Machine-learning estimates for materials that may not exist (not calculations).

When a-Nb₂O₅–HfO₂ (68.1 mol% Nb₂O₅, 31.9 mol% HfO₂) is calculated with ML-r2SCAN+rVV10 (remark: a learned potential made the glass), the formation energy per atom (E_form) is -3.0 eV per atom.
When a-TiO₂–P₂O₅ (87.6 mol% TiO₂, 12.4 mol% P₂O₅) is calculated with ML-r2SCAN+rVV10 (remark: a learned potential made the glass), the formation energy per atom (E_form) is -3.1 eV per atom.
We ran ML-r2SCAN+rVV10 on a-(HfO₂)₀.₆₂(ZnO)₀.₂₄₆(Sc₂O₃)₀.₀₇(PbO)₀.₀₆₄ (remark: a learned potential made the glass) and found that its formation energy per atom (E_form) is -3.3 eV per atom.
We ran ML-r2SCAN+rVV10 on amorphous Ta49Sc28Fe23 oxide (remark: a learned potential made the glass) and found that its formation energy per atom (E_form) is -3.1 eV per atom.
We ran ML-r2SCAN+rVV10 on amorphous Zr41Bi35Ti24 oxide (remark: a learned potential made the glass) and found that its formation energy per atom (E_form) is -2.8 eV per atom.
We ran ML-r2SCAN+rVV10 on amorphous K67Sc33 oxide (remark: a learned potential made the glass) and found that its formation energy per atom (E_form) is -2.5 eV per atom.
We ran ML-r²SCAN on amorphous Nb49Ti32Si19 (remark: a learned potential made the glass) and found that its formation energy per atom (E_form) is -0.2 eV per atom.
We ran ML-r²SCAN on amorphous W56C44 (remark: a learned potential made the glass) and found that its formation energy per atom (E_form) is 0.2 eV per atom.
We ran ML-r2SCAN+rVV10 on a-(La₂O₃)₀.₄₄₉(HfO₂)₀.₅₅₁ (remark: a learned potential made the glass) and found that its formation energy per atom (E_form) is -3.8 eV per atom.
When amorphous Mg78Zr13In9 oxide is calculated with ML-r2SCAN+rVV10 (remark: a learned potential made the glass), the formation energy per atom (E_form) is -2.9 eV per atom.
We ran ML-r2SCAN+rVV10 on a-(ZrO₂)₀.₆₇(TiO₂)₀.₁₄₄(BaO)₀.₁₅₅(Sc₂O₃)₀.₀₃₁ (remark: a learned potential made the glass) and found that its formation energy per atom (E_form) is -3.6 eV per atom.
We ran ML-r2SCAN+rVV10 on a-Si₀.₉₄Al₀.₀₆O₁.₈N₀.₁₁ (remark: a learned potential made the glass) and found that its formation energy per atom (E_form) is -2.8 eV per atom.